In place of calculations or measurements, all entries below give a machine-learned model's estimate of what the named method would yield. Some random noise has been added.

For S on O's site next to interstitial C in MgO (Fm-3m), the E_b (neutral pair from neutral constituents, isolated defects minus complex) at the ML-predicted HSE06 hybrid DFT level of theory is 0.5 eV.
The ML-predicted r2SCAN meta-GGA data give the segregation energy (final minus initial energy as the dopant leaves the semiconductor interior for the best interface site) for a single vanadium interstitial sitting between the a-Zr0.8Sc0.2O1.9 film and the Ge(001) surface (remark: an idealized interface; a learned potential made the glass) as -2.5 eV.
ML-predicted r2SCAN meta-GGA predicts the segregation energy (final minus initial energy as the dopant leaves the semiconductor interior for the best interface site) for a substitutional beryllium atom at the buried interface of Hf-covered Si(110) (remark: an idealized interface) to be -1.8 eV.
According to ML-predicted HSE06 hybrid DFT, the binding energy (positive if they attract) (between neutral defects) for a hafnium–indium defect pair (Hf_{Ge}–In_{Ge}) in zinc-blende Si0.5Ge0.5 (an ordered alloy) equals 0.7 eV.
Question: For a vacant site bordered by two Se and one S in substitutional positions in diamond-cubic Ge (remark: all defects neutral), what is the cumulative binding energy in ML-predicted HSE06 hybrid DFT? Answer: about 6.5 eV.
